# Values estimated by a neural network for known or invented materials (not simulated directly)

ML-r2SCAN+rVV10 run on MoSi₂N₄ monolayer on a Ca₂N electrode finished: unrelaxed W_sep = 0.88 J/m²
ML-r2SCAN+rVV10 run on SnS monolayer on a TiTe₂ electrode finished: unrelaxed W_sep = 0.33 J/m²
ML-r2SCAN+rVV10 run on monolayer MoSSe (S side down) on NbSe2 finished: unrelaxed W_sep = 0.31 J/m²
ML-r2SCAN+rVV10 run on PtSe₂ monolayer on an Ag (100) electrode finished: unrelaxed W_sep = 0.91 J/m²
ML-r2SCAN+rVV10 run on monolayer MoSi2N4 on Os(0001) finished: unrelaxed W_sep = 0.45 J/m²
ML-r2SCAN+rVV10 run on WSe₂ monolayer on a ZrSiTe electrode finished: unrelaxed W_sep = 0.28 J/m²
ML-r2SCAN+rVV10 run on monolayer SnSe on PtTe2 finished: unrelaxed W_sep = 0.39 J/m²
ML-r2SCAN+rVV10 run on PtSe₂ monolayer on a Cd (10-10) electrode finished: unrelaxed W_sep = 0.50 J/m²
ML-r2SCAN+rVV10 run on monolayer antimonene on Bi(0001) finished: unrelaxed W_sep = 0.31 J/m²
ML-r2SCAN+rVV10 run on MoS₂ monolayer on a Cu₃Au (111) electrode finished: unrelaxed W_sep = 0.84 J/m²
ML-r2SCAN+rVV10 run on PbI₂ monolayer on an Ag (100) electrode finished: unrelaxed W_sep = 0.40 J/m²
ML-r2SCAN+rVV10 run on PtSe₂ monolayer on an Au (111) electrode finished: unrelaxed W_sep = 0.80 J/m²
ML-r2SCAN+rVV10 run on GaSe monolayer on a RuAl (110) electrode finished: unrelaxed W_sep = 1.09 J/m²
ML-r2SCAN+rVV10 run on MoSe₂ monolayer on a PtTe₂ electrode finished: unrelaxed W_sep = 0.28 J/m²
ML-r2SCAN+rVV10 run on α-In₂Se₃ monolayer (tetrahedral In down) on a TiC (100) electrode finished: unrelaxed W_sep = 0.34 J/m²
ML-r2SCAN+rVV10 run on MoSe₂ monolayer on an Ag (100) electrode finished: unrelaxed W_sep = 0.75 J/m²
ML-r2SCAN+rVV10 run on GaS monolayer on a Tl (0001) electrode finished: unrelaxed W_sep = 0.32 J/m²
ML-r2SCAN+rVV10 run on monolayer InSe on Bi(01-12) finished: unrelaxed W_sep = 0.29 J/m²
ML-r2SCAN+rVV10 run on monolayer SnO on TaC(100) finished: unrelaxed W_sep = 0.74 J/m²
ML-r2SCAN+rVV10 run on α-In₂Se₃ monolayer (octahedral In down) on an Au (100) electrode finished: unrelaxed W_sep = 0.85 J/m²
ML-r2SCAN+rVV10 run on PbI₂ monolayer on a 1T-TaSe₂ electrode finished: unrelaxed W_sep = 0.21 J/m²
ML-r2SCAN+rVV10 run on monolayer ZrSe3 on TiSe2 finished: unrelaxed W_sep = 0.28 J/m²
ML-r2SCAN+rVV10 run on monolayer SnO on 1T-TaS2 finished: unrelaxed W_sep = 0.24 J/m²
ML-r2SCAN+rVV10 run on ZrS₂ monolayer on a ZrSiS electrode finished: unrelaxed W_sep = 0.27 J/m²